Neither calculated nor measured, every value below is a machine-learned model's estimate of what the named method would find. Some random noise has been added.

The ML-estimated r²SCAN number for the dopant segregation energy of zirconium at an interstitial site at the plane of contact between TaPt2 (relaxed from COD 1523693) and Si (100) (remark: an idealized interface) is -2.48 eV.
The ML-estimated HSE number for the binding energy of the complex (neutral pair from neutral constituents, energy cost of separating the pair) of the C_Si–Cu_i complex in zinc blende GeSi (ordered mixed crystal) is 0.34 eV.
Within ML-estimated HSE, the Eb for neutral pair from neutral constituents (isolated defects minus complex) for the (La_Si–Y_Si) defect complex in silicon comes to about 2.0 eV.
We report the ML-estimated r²SCAN segregation energy for an extra palladium atom between lattice sites at the junction of Ir and Si (110) (remark: an idealized interface) as -1.7 eV.
The ML-estimated r2SCAN+rVV10 film-substrate work of separation (including relaxation, with the impurity remaining on the surface where it is more stable) for the Ce (111)-on-TiSi2 (111) (C54 type) interface carrying sulfur at an areal density of 13.4 nm^-2 (remark: this method has passed no lab check, and failed one on pairs that react) is 0.8 J/m².
Modelling one molybdenum atom in an interstitial position at the interface of Si (111) with an overlayer of Ti2Ga3 (remark: an idealized interface) with ML-estimated r²SCAN, one finds that the interface segregation energy (lowest-energy interface site minus semiconductor bulk site) is about -2.0 eV.
ML-estimated r²SCAN segregation energy (final minus initial energy as the dopant leaves the semiconductor interior for the best interface site) for the La2O3/Ge (100) heterointerface hosting a single phosphorus atom replacing Ge (remark: an idealized interface; a learned potential made the glass): -2.0 eV.
[ML-estimated HSE] The binding energy (neutral defects, positive if bound) for W on La's site next to interstitial Nb in rhombohedral LaAlO3 (R-3c) is 6.4 eV.
